Estimated by a model fitted to DFT

formula	method	work of separation [J m⁻²]
cubic LaS (100) on a hexagonal VB2 (10-12) substrate	ML-estimated r²SCAN+rVV10	2.25
B1 LiF (100) on a monoclinic Cu2SnS3 (010) substrate	ML-estimated r²SCAN+rVV10	0.32
cubic SrTiO3 (100) on an orthorhombic InSbS3 (001) substrate	ML-estimated r²SCAN+rVV10	0.51
cubic InP (110) on a cubic PbTe (110) substrate	ML-estimated r²SCAN+rVV10	0.45
hexagonal Ti3Se4 (10-10) on a cubic Co2MnGa (110) substrate	ML-estimated r²SCAN+rVV10	1.88
orthorhombic Ba2ZnBi2 (010) on a monoclinic ZnSiO3 (110) substrate	ML-estimated r²SCAN+rVV10	0.81
P63mc AlN(0001)A on P42/nmc HfO2(101)	ML-estimated r²SCAN+rVV10	2.43
cubic GaAs (110) on a rhombohedral KErTe2 (10-14) substrate	ML-estimated r²SCAN+rVV10	0.37